- orthorhombic Cd4Na7As [Pnnm, orthorhombic]: ML-r²SCAN lowest plasmon 8.6 eV